Ti5B8C in R-3m, (0001) surface | ML-r2SCAN | workfunction 4.98 eV
non-crystalline Al₀.₇₆Si₀.₂Hf₀.₀₄OxNy (N/(N+O) = 0.5) | ML-r²SCAN+rVV10 (remark: a learned potential made the glass) | Young's modulus (Y) 194 GPa
hexagonal MgB₂(101̄3) surface in P6/mmm | ML-r2SCAN | workfunction 3.66 eV
BaRh6B4 in P6/mmm | ML-r2SCAN | predicted bandgap energy 0.00 eV
monoclinic C₁₃H₁₃F₃O₂ in Pm | ML-r²SCAN+rVV10 | formation energy -0.36 eV per atom
La2Rh4AsP3 in I4/mmm | ML-HSE06 | predicted bandgap energy 0.00 eV
rhombohedral Ca₂ScPaO₆ in R3 | ML-HSE06 | predicted bandgap energy 5.54 eV
triclinic Yb₂SiO₄(CO₃) in P1̄ | ML-HSE06 | predicted bandgap energy 4.48 eV
BaS(100)/cubic CuI(110) heterostructure | ML-r²SCAN+rVV10 with HSE06 band edges | VBO (film relative to the substrate) -0.91 eV
β-Al0.25In0.25Ga1.5O3/β-Al1.5In0.5O3 on β-Ga2O3(001) | an ML model of a dielectric-dependent hybrid + SOC (remark: this method failed a lab check) | CBO (second layer relative to the first layer) 0.78 eV
tetragonal NbAsO₅ in I4̄m2 | ML-r²SCAN+rVV10 | effective mass of electrons 0.85 mₑ
monoclinic LaYGeAsS₂ in P2₁/m | ML-HSE06 | predicted bandgap energy 0.00 eV
cubic ZrFeCoSn in F4̄3m | ML-r²SCAN, quasi-harmonic to first order | mean linear thermal expansion coefficient at 300 K from r2SCAN 10.6 ppm/K
Pb2Si3O6(OsO3)2 in P42/mmc, temperature: 300 | ML-r2SCAN | directionally averaged lattice thermal conductivity κl at 300 K for a monoisotopic composition (Peierls–Boltzmann equation, r2SCAN) 2.16 W/(m·K)
orthorhombic Li₂NdAgOTeS in Pmmn | ML-r²SCAN and r²SCAN+rVV10 | high-frequency dielectric constant 6.26
AlS in Imm2, S vacancy, in the growth that favours it most | ML-r²SCAN with HSE06 band edges (remark: further charges may be stable) | defect formation energy E^f for a mid-gap Fermi level 1.75 eV
monoclinic Na₂SnS₃ in Cc, V_Na migration, ion charge: 1, path: the easiest | ML-HSE06 on a learned potential's paths | E_mig 0.30 eV
trigonal CoY₅(AlO₃)₆ in P321 | ML-r2SCAN | formation energy -3.42 eV per atom
rhombohedral ordered Rb₀.₃₇₅K₀.₆₂₅Br(0001) surface in R3̄m | ML-r²SCAN+rVV10 | VBM depth below vacuum 5.99 eV
orthorhombic CaAgSi₂ in Pmma | ML-r2SCAN | Drude plasma energy ħΩ_p 3.76 eV
monoclinic Rb₂YBe₂F₈ in C2/m | ML-r2SCAN | effective mass of electrons 0.75 mₑ
Pb(111) on SiO2(111) (α-cristobalite structure) | ML-r²SCAN+rVV10 with HSE06 band edges | n-type barrier height 4.65 eV
hexagonal Ca₂Mg₃Ag in P6₃/mmc | ML-r2SCAN | predicted bandgap energy 0.00 eV
amorphous TiZrO₄ on InAlAs₂ | ML-r²SCAN with hybrid band edges (remark: a learned potential made the glass; this method failed a lab check) | electron tunneling barrier 0.70 eV